Machine-learning estimates, not calculations

estimated DFT-HSE06 run on CaF2 (Fm-3m), Al on Ca's site next to Hf on Ca's site finished: binding energy of the complex for Al_Ca⁻ + Hf_Ca⁰ → (Al_Ca–Hf_Ca)⁻ (energy released on pairing) = 0.68 eV
ML-estimated DFT-HSE06 run on zinc-blende AlAs (F-43m), Nb on Al's site next to Si on Al's site finished: binding energy of the complex for Nb_Al⁻ + Si_Al⁺ → (Nb_Al–Si_Al)⁰ (energy released on pairing) = 0.42 eV
ML-predicted DFT-HSE06 run on alpha-BeO, pair made of Cl in an interstitial position and a C substitutional on Be finished: binding energy of the complex for C_Be⁰ + Clᵢ⁻ → (C_Be–Clᵢ)⁻ (energy released on pairing) = 2.76 eV
estimated DFT-HSE06 run on diamond-cubic Ge (Fd3̄m), pair made of N in an interstitial position and a substitutional P atom finished: binding energy of the complex for P_Ge⁺ + Nᵢ⁰ → (P_Ge–Nᵢ)⁺ (energy released on pairing) = 0.42 eV
ML-DFT-HSE06 run on molybdenite (MoS₂) (P6₃/mmc), pair made of a Se substitutional on S and a Be substitutional on Mo finished: binding energy of the complex for Be_Mo³⁻ + Se_S⁰ → (Be_Mo–Se_S)³⁻ (energy released on pairing) = 0.07 eV
ML-estimated DFT-HSE06 run on monoclinic ZrO₂, pair made of N in an interstitial position and a Ta substitutional on Zr finished: binding energy of the complex for Ta_Zr⁺ + Nᵢ⁻ → (Ta_Zr–Nᵢ)⁰ (energy released on pairing) = 0.42 eV
ML-predicted DFT-HSE06 run on rutile GeO₂ (P4₂/mnm), pair made of H in an interstitial position and a Mg substitutional on Ge finished: binding energy of the complex for EF at the CBM (energy released on pairing) = 1.28 eV
ML-estimated DFT-HSE06 run on h-BN, pair made of a missing B atom and a Ta substitutional on B finished: binding energy of the complex for EF at midgap (energy released on pairing) = 4.33 eV
surrogate DFT-HSE06 run on ceria (CeO2) (Fm-3m), Sc on Ce's site next to interstitial C finished: binding energy of the complex for Sc_Ce⁻ + Cᵢ⁻ → (Sc_Ce–Cᵢ)²⁻ (energy released on pairing) = 0.71 eV
estimated DFT-HSE06 run on HfZrO4 (Pc), P on Hf's site next to Ti on Zr's site, an ordered alloy finished: binding energy of the complex for P_Hf³⁻ + Ti_Zr⁻ → (P_Hf–Ti_Zr)⁴⁻ (energy released on pairing) = -0.03 eV
estimated DFT-HSE06 run on corundum (Al₂O₃), pair made of the O self-interstitial and a F substitutional on O finished: binding energy of the complex for F_O⁺ + Oᵢ⁺ → (F_O–Oᵢ)²⁺ (energy released on pairing) = -0.21 eV
ML-estimated DFT-HSE06 run on cubic ZnSe, pair made of a W substitutional on Zn and an In substitutional on Zn finished: binding energy of the complex for neutral defects (energy released on pairing) = 0.54 eV